Machine-learning estimates, not calculations

When a film of cubic ZrC (100) on CsCl-type TbMg (110) is calculated with ML-estimated r²SCAN+rVV10, the W_sep is 2.08 J/m².
We ran ML-estimated r²SCAN+rVV10 on CuPd(110) on Nb2C(01−12) (anti-CdI2 structure) (remark: this method has passed no lab check, and failed one on pairs that react) and found that its W_sep is 3.82 J/m².